Machine-learning estimates, not calculations

1. Fm-3m Au(111) on Fm-3m ZrC(100): surrogate r2SCAN+rVV10 work of separation 2.1 J/m^2
2. CoAl(110)/HfSiO4(100) stack: surrogate r2SCAN+rVV10 (remark: this method failed a lab check: a work of adhesion's change between two substrates) work of separation 0.9 J/m^2